ML estimates (not simulated directly).

In₅S₇ in C2/m
functional: ML-DFT-r2SCAN
reflectance at 550 nm: 26 %

Sc₅InAg₄ in P4/mmm
functional: ML-DFT-r2SCAN
reflectance at 550 nm: 42 %

LaRu₂C₂ in I4/mmm
functional: ML-DFT-r2SCAN
reflectance at 550 nm: 46 %

HfVPd3 in Cmcm
functional: ML-DFT-r2SCAN
reflectance at 550 nm: 49 %

Ti₃TaCN in P3̄m1
functional: ML-DFT-r2SCAN
reflectance at 550 nm: 50 %

Hf₃Nb in P6₃/mcm
functional: ML-DFT-r2SCAN
reflectance at 550 nm: 56 %

Au₇In₅ in C2/m
functional: ML-DFT-r2SCAN
reflectance at 550 nm: 76 %

Ca8Mg3Pt2 in Cmmm
functional: ML-DFT-r2SCAN
reflectance at 550 nm: 69 %